# Values estimated by a neural network for real and hypothetical materials (not first-principles results)

Task: estimate the ML-HSE06+SOC result for the junction between In0.1875Al0.125Ga0.6875As and Ga0.5625In0.4375P on a (001) GaAs0.25P0.75 substrate (remark: this method failed a lab check).
Answer: conduction band discontinuity ΔEc (positive if higher in In0.4375Ga0.5625P) 0.16 eV

Q: What does ML-r²SCAN give for a dilute Hf solute in Mn in P63/mmc?
A: The solution energy relative to the elemental solute is 0.03 eV.

Task: estimate the ML-r²SCAN+rVV10 result for C12H14Cl2 in P2_1/c.
Answer: isotopically pure average lattice thermal conductivity at room temperature (r2SCAN, BTE) 1.52 W/(m·K)

Task: estimate the ML-HSE06+SOC result for InAs0.5625P0.4375/AlSb on GaAs0.0625Sb0.9375(001) (remark: this method failed a lab check).
Answer: conduction band discontinuity ΔEc (positive if higher in AlSb) 1.16 eV

Q: What does ML-HSE give for sodium silver sulfide (NaAgS) in P4/nmm?
A: The estimated VBM–CBM gap is 1.47 eV.

Task: estimate the ML-r²SCAN+rVV10 with HSE06 band edges result for hexagonal gallium(II) sulfide (0001)/cubic SnF3(100).
Answer: valence band discontinuity ΔEv (positive if higher in GaS) 1.85 eV

Q: What does ML-r²SCAN give for the (101) surface of YCoSb2 in P4/nmm?
A: The E_vac − EF is 4.48 eV.

Task: estimate the ML-r²SCANh result for ordered Zr0.5Hf0.5O2 in Cmmm.
Answer: εs 29.9

Task: estimate the ML-r²SCAN with HSE06 band edges result for cobalt distannide in contact with germanium(110) (remark: this method failed a lab check).
Answer: Schottky barrier Φn 0.64 eV

Q: What does an ML model of the bands' velocities (r²SCAN, with PBEsol's spin-orbit correction) give for CNTi2 in I4_1/amd?
A: The intraband plasma energy at the r2SCAN level is 5.49 eV.

Task: estimate the ML-r²SCAN+rVV10 with HSE06 band edges result for cubic silicon(110)/wolframite-type indium niobate (110).
Answer: valence band discontinuity ΔEv (positive if higher in Si) 3.61 eV

Task: estimate the ML-r²SCAN+rVV10 with HSE06 band edges result for Li on Cd's site in Cd4TeSe3 in P-43m (in the growth that favours it most) (remark: further charges may be stable).
Answer: E_form (EF at midgap) 0.49 eV

Task: estimate the ML-r²SCAN+U result for La2MgFeO6 in R-3 (remark: without LO-TO splitting).
Answer: highest phonon wavenumber at q = 0 (without LO–TO splitting) 680 cm-1

Task: estimate the ML model of a learned potential result for glassy (La2O3)0.667(MgO)0.333.
Answer: ρ_mass 5.54 g cm⁻³

Task: estimate the ML-HSE06+SOC result for the junction between Al0.125Ga0.875As0.5625Sb0.4375 and GaSb0.8125As0.1875 on a (110) In0.75Al0.25P substrate (remark: this method failed a lab check).
Answer: conduction band discontinuity ΔEc (positive if higher in GaAs0.1875Sb0.8125) -0.04 eV

Task: estimate the ML model of the study of adsorption in HSE06+D4 (starting from r²SCAN's structures) result for the (0001) surface of ScTi2Zn9 in R-3m.
Answer: HSE06-D4 adsorption energy of NH3 -1.16 eV

Task: estimate the ML-HSE06+SOC result for the junction between In0.625Al0.375As0.875P0.125 and In0.75Al0.25As0.75P0.25 on a (110) InP substrate (remark: this method failed a lab check).
Answer: valence band discontinuity ΔEv (positive if higher in In0.625Al0.375As0.875P0.125) -0.04 eV

Q: What does ML-r²SCAN give for NbO on ZnO(0001)?
A: The interfacial energy σ is -3.16 J m-2.

Q: What does ML-r²SCAN+rVV10 give for bilayer PbAs2Se4 (remark: this method failed a lab check)?
A: The reversible work of separation per unit interface area is 0.323 J m-2.

Q: What does ML-HSE give for Ra vacancy in RaZr2TiGe7N14 in Cmc21 (remark: further charges may be stable)?
A: The (1+/0) thermodynamic transition level above the valence band edge is 0.59 eV.

Task: estimate the ML-r²SCAN+rVV10 result for lanthanum magnesium telluride (La2MgTe4) in C2/m (remark: without LO-TO splitting).
Answer: highest phonon wavenumber at q = 0 (without LO–TO splitting) 209 cm-1

Q: What does ML-r²SCAN+rVV10 give for a (31-1) slab of hafnium niobium oxide (HfNb2O7) in C2/m?
A: The surface energy γ is 0.98 J m-2.

Q: What does ML-r²SCAN+rVV10 give for cesium zinc aluminum telluride (CsZnAlTe3) in Cmcm?
A: The electron effective mass is 0.35 m_0.

Task: estimate the ML-r²SCAN result for LaFe10Ni5Rh4 intermetallic in P3m1.
Answer: free-carrier plasma frequency 3.26 eV

Task: estimate the ML-r²SCAN+rVV10 with HSE06 band edges result for hexagonal magnesium telluride (11-20)/tetragonal copper indium sulfide (110).
Answer: valence band discontinuity ΔEv (positive if higher in MgTe) -0.37 eV

Task: estimate the ML-r²SCAN with HSE06 band edges result for a substitutional Co impurity at the Al site in Al2Ge2O7 in C2/c (remark: further charges may be stable).
Answer: (1+/0) thermodynamic transition level above the valence band edge 1.27 eV

Task: estimate the ML-r²SCAN result for AuCu3 in contact with cadmium sulfide (000-1).
Answer: interfacial energy σ 0.76 J m-2

Q: What does ML-r²SCAN+rVV10 give for Ba6Bi2PSe in C2/m?
A: The shear modulus of elasticity is 9.6 GPa.

Q: What does ML-r²SCAN with HSE06 band edges give for Ti3Pt on ZnTe(110) (remark: this method failed a lab check)?
A: The Schottky barrier Φn is 0.89 eV.

Q: What does ML-r²SCAN+rVV10 give for glassy B62C33H5 (density 2.531 g/cm³) (remark: a learned potential made the glass)?
A: The ΔE_form is 0.32 eV/atom.

Task: estimate the ML-HSE result for amorphous Sb87Mg13 oxide (remark: a learned potential made the glass).
Answer: estimated electronic band gap taking tail states into account 3.47 eV

Q: What does ML-HSE give for BFN2Zn2(100) in Pnma (from the bulk band edges)?
A: The VBM depth below vacuum is 6.76 eV.